Estimates, from a fitted model

For each compound: ML-estimated atomic volume [Å³ per atom]; ML-estimated formation enthalpy per atom [eV/atom]; ML-estimated melting point [K]; ML-estimated shear modulus G [GPa]
CoH$_4$O$_4$PS: 10.55 -1.3 672 20
F$_6$KRbSn: 16.94 -3.0 989 13
Hf$_5$InSn$_3$: 21.4 -0.53 2019 65
Cs$_2$F$_6$KYb: 20.3 -3.6 1274 20
Cu0.7GeCd0.3F6: 12.81 -2.4 754 20
CsPH2F2: 18.36 -1.6 422 5.3
Ge$_3$ILi$_4$O$_{12}$Sc$_3$: 13.11 -2.7 1606 43
AlGeNi: 14.70 -0.41 1334 58
CdCr$_2$F$_{13}$H: 13.23 -2.2 524 12
Ca$_4$F$_6$O: 13.45 -4.1 1724 46
Cl$_6$CoCs$_2$ (Fm$\bar{3}$m, No. 225): 29.4 -1.5 673 6.1
YbZnNO: 12.51 -1.9 2059 66
Pd0.04Rh1.96Ni9B6: 9.28 -0.31 1457 100
EuF$_7$Zr: 15.57 -4.0 1215 27
Sr3Mg2As4: 26.3 -1.1 1621 32
Al$_2$Hg$_3$InK$_{12}$P$_9$: 29.0 -0.57 1002 13
Fe$_5$N$_2$O$_{12}$Te$_4$: 13.80 -1.1 1140 30
Cs$_3$Fe$_2$O$_4$ (Fddd, No. 70): 21.4 -1.7 1244 16
Ge$_{0.75}$O$_2$Si$_{0.25}$: 12.71 -2.3 1364 36
La$_6$Pd$_{11}$Sb$_9$Zr$_{15}$: 22.2 -0.9 1807 45
Ag$_4$H$_6$C$_6$Cl$_5$O$_2$F (P2$_1$/c, No. 14): 15.07 -0.43 485 5.7
S$_4$VW$_2$: 16.22 -0.8 1673 68
LuO$_3$Y: 13.97 -3.9 2587 78
Ge0.9Ti0.1O2: 11.85 -2.0 1331 59
Cs$_2$CuS$_4$Ta: 30.7 -1.3 1200 9
Ag8SiSe6: 21.9 -0.23 1076 13
RbNiSiO3F: 14.04 -2.5 1549 39
Ba$_2$CoSe$_3$: 29.5 -1.6 1472 20
Ti$_{6.58}$V$_{0.42}$Cl$_{16}$: 22.5 -1.8 922 14
H$_4$HgK$_2$O$_2$Se$_2$: 18.08 -0.9 622 9
AsH$_{16}$MgNO$_{10}$: 9.00 -1.2 558 13
K$_2$SnAs$_2$S$_{5.64}$Se$_{0.36}$: 26.0 -0.69 781 12